A machine-learned model estimated all of the following values to approximate the stated functional; they are not calculations or measurements. Some random noise has been added.

Turning to a pair made of the boron interstitial and niobium at the silicon position in zincblende SiGe (F-43m, ordered mixed crystal), the estimated HSE06 binding energy (positive if they attract) (between neutral defects) amounts to 1.72 eV.
The estimated HSE06 functional places the binding energy of the complex (positive means attraction) for neutral pair from neutral constituents for the Be–Ti complex (Be<sub>Si</sub>–Ti<sub>Si</sub>) in Si-I at 0.87 eV.
The predicted E_bind (energy released on pairing) for neutral defects for Co on Si's site next to Mn on Si's site in diamond cubic Si (Fd-3m), using estimated HSE06, is about 1.7 eV.
Estimated r2SCAN | a single Mo interstitial in the interfacial region of Yb₃Si₅/Ge(100) (remark: an idealized interface) | solute segregation energy (energy with the dopant at its preferred interface site less that with it in the semiconductor) | about -2.5 eV
Next is the In-Ta pair (In_Ge–Ta_i) in diamond-cubic germanium, where estimated HSE06 puts the binding energy of the complex (isolated defects minus complex) for neutral defects at 1.87 eV.
Result for Mg substituting for Si sitting between the Ta₅Si₃ film and the SiGe(100) surface (remark: an idealized interface), estimated r2SCAN level, segregation energy (final minus initial energy as the dopant leaves the semiconductor interior for the best interface site): -2.4 eV.
The value we adopt for the estimated r2SCAN relaxed separation work of the Ta(110)/N-terminated Ta₂N(112̄1) (ε-Fe2N type) junction incorporating an amount of C equivalent to 1.00 ML (remark: not checked against measurements) is about 1.5 J m-2.
The value we adopt for the estimated r2SCAN work of separation after relaxation of Nb(110) deposited over 2.6 atoms/nm² of B on Ti-terminated Ti₂AlN(0001) (211 MAX type) (remark: not checked against measurements) is 4.9 J m-2.
Estimated HSE06 puts the binding energy (positive if they attract) (between neutral defects) for interstitial F next to interstitial vanadium in monoclinic ZrO2 (P21/c) at 4.06 eV.
For the W_{La}-Nb_{i} complex in rhombohedral lanthanum aluminate (R-3c), the association energy for neutral pair from neutral constituents (energy released on pairing) expected from estimated HSE06 is 6.4 eV.
What does estimated r2SCAN give for the work of separation of In(101)/LiF(110) (rock salt type) with 6.0e14 H atoms per square centimetre between film and substrate (remark: not checked against measurements)? 0.2 J m-2.
Note on substitutional cobalt neighboring substitutional yttrium in diamond cubic elemental silicon (Fd3̄m): association energy for neutral defects (energy released on pairing) with estimated HSE06 is 2.0 eV.
For the relaxed work of separation (cost per unit area of detaching the film, with the impurity on the more favourable face) of an interface holding F impurities at 8.3e14 cm⁻² between Ti(0001) and AlF₃(101̄0) (rhombohedral trifluoride type) (remark: not checked against measurements), estimated r2SCAN yields 0.1 J m-2.
Q: What is the estimated HSE06 binding energy (positive if they attract) (between neutral defects) for Te substituting for As paired with a vanadium interstitial defect in B3 aluminium arsenide? A: about 0.4 eV.
Method: estimated r2SCAN; property: work of separation; structure: the TiN(001)/WSi₂(001) (molybdenum disilicide type) interface with an amount of N equivalent to 0.20 ML (remark: not checked against measurements); value: 1.1 J m-2.
At the estimated HSE06 level, the binding energy (positive if they attract) (between neutral defects) for La on Zn's site next to Sb on S's site in zinc-blende ZnS (F-43m) is 2.3 eV.
The predicted interfacial work of separation for Ta(110) on AlF₃(101̄0) (rhombohedral trifluoride type) with C at an areal density of 12.5 nm^-2 between them (remark: this method failed a lab check: a work of adhesion's change between two substrates), using estimated r2SCAN+rVV10, is 1.43 J m-2.
